Estimates, from a fitted model

Columns: ML-estimated Debye temperature θ_D [kelvins]; ML-estimated formation enthalpy [eV per atom]; ML-estimated atomic volume [Å³]
V$_{0.8}$Hf$_{0.2}$As$_{1.4}$Se$_{0.5}$: 370 -0.63 17.2
SrSmPb: 180 -0.65 34
tetragonal Br2 Co1 Ir1 Li2 Si2 (P$\bar{4}$m2): 250 -0.83 18.0
Al3 Ge6 La8 Rb3 Si3: 250 -0.69 29
Al1 Li3 Sb2: 320 -0.56 22
cubic Ge2 Se7 Sm2 (Fd$\bar{3}$m): 210 -1.15 26
hexagonal Ge5 Pt1 (P6/mmm): 310 -0.18 18.2
PtMnP: 250 -0.60 14.7
In1 Lu2 Ni2: 240 -0.55 19.2
Fe$_{2.086}$Au$_{0.894}$Sn: 240 -0.02 15.5
B3 Pd1 Pt1: 370 -0.17 9.9
Cr2 Fe3: 470 0.03 11.7
cadmium tin nitride: 360 0.06 15.1
Gd1 Rh3 Si1: 320 -0.90 15.8
Dy2 Mg2 Rh2 Zn3: 260 -0.55 18.6
HfNd: 180 -0.06 28
K0.99Rb0.01I: 130 -1.71 44
Pd$_{3}$In$_{1.85}$Ga$_{0.15}$: 240 -0.60 16.6
hexagonal Ce5 Mg1 Sn3 (P6$_{3}$/mcm): 190 -0.70 30
YSiRh: 360 -1.08 17.8
cubic Pt4 Sb12 Sr1 (Im$\bar{3}$): 200 -0.48 25
CaGa$_{1.6}$In$_{0.4}$Bi$_{2}$: 170 -0.40 29
Co1 Gd1 P1: 340 -1.12 17.2
ZrInIr: 250 -0.75 19.0